Machine-learning estimates, not calculations

compound	functional	remark	work of separation [J/m²]
tetragonal Sr₃SiO₅ (101) grown on hexagonal CdSe (101̄0)	ML-predicted r²SCAN+rVV10	-	0.87
β-YSF (0001) grown on hexagonal CdS (0001)B	ML-predicted r²SCAN+rVV10	-	0.94
film of Li (110) on BaO (110)	ML-predicted r²SCAN+rVV10	this method failed a lab check: a work of adhesion's change between two substrates	1.22
P-31c Ti3O(0001) on P21/c Co2Al9(001)	ML-predicted r²SCAN+rVV10	-	4.11
I4/mcm Cr5B3(112) on P6/mmm MgB2(0001)	ML-predicted r²SCAN+rVV10	-	5.93
Im-3m Fe(110) on Pm-3m YbHg(111)	ML-predicted r²SCAN+rVV10	-	2.41
P-6m2 MoC(10-11) on I4/mmm Ba2ZrO4(001)	ML-predicted r²SCAN+rVV10	this method failed a lab check: work of separation	0.88
tetragonal VNi₃ (112) grown on foordite SnNb₂O₆ (001)	ML-predicted r²SCAN+rVV10	this method failed a lab check: work of separation	1.99
bcc Na (110) grown on hexagonal WB₂ (101̄2)	ML-predicted r²SCAN+rVV10	-	1.53
I4/mmm Sr2ZnN2(001) on Pm-3m KTaO3(110)	ML-predicted r²SCAN+rVV10	-	0.88
rhombohedral NiS (112̄0) grown on orthorhombic BaSiO₃ (001)	ML-predicted r²SCAN+rVV10	this method failed a lab check: work of separation	0.55
I4/mmm TiGa3(001) on Fm-3m Al(111)	ML-predicted r²SCAN+rVV10	-	2.53
orthorhombic Ta₅B₆ (010) grown on orthorhombic NiGe (101)	ML-predicted r²SCAN+rVV10	-	4.35
α-MoB (001) grown on cubic PtSn₂ (110)	ML-predicted r²SCAN+rVV10	-	2.23
rhombohedral RbLaO₂ (0001) grown on tetragonal TeO₂ (110)	ML-predicted r²SCAN+rVV10	-	0.98
orthorhombic ZrPtGe (001) grown on tetragonal TaAs (103)	ML-predicted r²SCAN+rVV10	-	2.33